Values estimated by a neural network for possibly hypothetical materials:

formula	symmetry	method	electron band mass [m0]
KRbBiBr5	Cm	ML-r2SCAN+rVV10	0.82